MgZrAu (space group I4/mmm) | ML-r²SCAN | transverse speed of sound 2.12 km/s
InSnBi2 (space group Fm-3m) | ML-r2SCAN+rVV10 | transverse speed of sound 1.127 km/s
Cr6TaSi (space group Amm2) | ML-r²SCAN | transverse speed of sound 3.59 km/s
Zr4CTe5 (space group C2/m) | ML-r²SCAN | transverse speed of sound 2.38 km/s
BaPd2Al2 (space group P4/nmm) | ML-r²SCAN | transverse speed of sound 1.66 km/s
Ca2Ge6In (space group P-3m1) | ML-r²SCAN | transverse speed of sound 2.35 km/s
La2InTi2 (space group P4/mbm) | ML-r²SCAN | transverse speed of sound 2.09 km/s
Mg3CoRu2 (space group P4/mmm) | ML-r²SCAN | transverse speed of sound 2.98 km/s
La2Ga4Ni2BRh8 (space group Ima2) | ML-r²SCAN | transverse speed of sound 2.54 km/s
YAu6Se (space group P4/mmm) | ML-r²SCAN | transverse speed of sound 1.045 km/s
Sc5CSe4 (space group I4) | ML-r2SCAN+rVV10 | transverse speed of sound 3.42 km/s
LiIn2SbTe2 (space group I-4m2) | ML-r2SCAN+rVV10 | transverse speed of sound 1.73 km/s
Mo6VW (space group Amm2) | ML-r²SCAN | transverse speed of sound 3.32 km/s
ScPdAu2 (space group Pmmn) | ML-r²SCAN | transverse speed of sound 1.87 km/s
CaRu4Si2 (space group Cmmm) | ML-r²SCAN | transverse speed of sound 3.27 km/s
Sr2Au4GeCu (space group P-3m1) | ML-r²SCAN | transverse speed of sound 1.46 km/s
Mg5In5Ir2Au12 (space group P42/mmc) | ML-r²SCAN | transverse speed of sound 1.43 km/s
NbMgSi (space group Pnma) | ML-r²SCAN | transverse speed of sound 3.95 km/s
Cu3Mg2ReO6 (space group C2/m) | ML-r2SCAN+U | transverse speed of sound 2.80 km/s
WHf3 (space group P4/mmm) | ML-r²SCAN | transverse speed of sound 1.88 km/s
SrW2O6 (space group C2/m) | ML-r2SCAN+U | transverse speed of sound 2.40 km/s
F16H8I2Cu2N4O2 (space group Imm2) | ML-r2SCAN+rVV10 | transverse speed of sound 1.83 km/s
YRhPdPt (space group Pmmm) | ML-r²SCAN | transverse speed of sound 2.35 km/s
Y2TiMg3 (space group R-3m) | ML-r²SCAN | transverse speed of sound 3.02 km/s